Surrogate-model predictions

Compound; Symmetry; System; Functional; Result
diamond-cubic Ge; Fd-3m; interstitial Ge directly beside one Sn atom in place of a host Ge atom; ML-estimated HSE06; defect-pair binding energy for Sn_Ge(0) + Ge_i(0) → Sn_Ge–Ge_i(0) 0.07 eV
HfO2; Pca21; Cd on Hf's site next to interstitial Co; ML-predicted HSE06; fixed-charge binding energy for Cd_Hf(-2) + Co_i(+1) → Cd_Hf–Co_i(-1) 0.84 eV
4H-SiC; -; O_C substitution beside lanthanum at a carbon site; estimated HSE06; energy gain upon La_C(-1) + O_C(+1) → La_C–O_C(0) 1.81 eV
HfZrO4; Pc; nearest-neighbor pair of interstitial hydrogen and substitutional sulfur on the oxygen sublattice, an ordered alloy; ML-predicted HSE06; binding energy associated with S_O(-2) + H_i(-1) → S_O–H_i(-3) 0.52 eV
θ-Al2O3; C2/m; Cu_Al-V_Al complex; ML-HSE06; binding energy (positive if they attract) (Cu_Al(-1) + v_Al(-2) → Cu_Al–v_Al(-3)) -0.2 eV
β-Si3N4; -; nearest-neighbor pair of a Na interstitial and Al substituting for Si; ML-estimated HSE06; equilibrium binding energy at the valence band's top 0.17 eV
ZrSiO4; I41/amd; substitutional Hf on the Si site adjacent to the La-on-Zr substitution; ML-HSE06; binding energy of the complex formed via Hf_Si(0) + La_Zr(-1) → Hf_Si–La_Zr(-1) 0.03 eV
tetragonal SrTiO3; -; complex of a Ba_Ti substitution and a vacancy on the O site; estimated HSE06; equilibrium binding energy at the host's own trapped hole's level 0.63 eV
2H-WSe2; -; cadmium atom occupying a tungsten site paired with fluorine substituting for selenium; surrogate HSE06; Fermi-level-dependent binding energy at mid-gap 1.91 eV
quartz-type GeO2; -; C_O-Cu_Ge pair; ML-predicted HSE06; Fermi-level-dependent binding energy at the host's own trapped hole's level 6.28 eV
zinc-blende GaP; -; Cd_Ga-Mn_i complex; estimated HSE06; pair binding energy (Cd_Ga(-1) + Mn_i(0) → Cd_Ga–Mn_i(-1)) 0.21 eV
rutile SnO2; -; P on Sn's site next to a vacancy of O; ML-predicted HSE06; charge-conserving binding energy for P_Sn(+1) + v_O(0) → P_Sn–v_O(+1) 0.36 eV